Properties predicted by machine learning for known or invented materials (not calculations):

We ran ML-r²SCAN+rVV10 shifted to the HSE06 gap on BaMn₃S₄ (space group Pm, monoclinic) and found that its predicted absorption threshold measured from the band-gap energy is 0.22 eV.
When Ta₃NbW₂Se₁₂ (space group P2/m, monoclinic) is calculated with ML-r²SCAN+rVV10, the ε″ (interband, 0.5 eV) is 13.
When Ti₄NP₂ (space group Pbam, orthorhombic) is calculated with ML-r2SCAN, the ε″ (interband, 1.25 eV) is 28.
When a (001)-oriented surface of SrIr (space group Cmcm, orthorhombic) is calculated with ML-r2SCAN, the directionally averaged tensile surface stress is 1.1 N/m.
We ran ML-r2SCAN on Mg₁₂In₄Au₇ (space group Pmc2₁, orthorhombic) and found that its theoretical density is 7.7 g/cm^3.
When interstitial H in Cu3TaTe4 (space group P-43m) is calculated with ML-r²SCAN+rVV10 with HSE06 band edges (remark: further charges may be stable), the (0/+1) CTL below the CBM is 1.1 eV.
When La₃Mg₂Pt₃In (space group Amm2, orthorhombic) is calculated with ML-r2SCAN, the LSPR quality factor −ε′/ε″ (λ = 633 nm) is 0.2.
We ran ML-r²SCAN+U+rVV10 shifted to the HSE06 gap on Cd₃VCl₈ (space group R-3m, rhombohedral) and found that its Abbe number V_d is 36.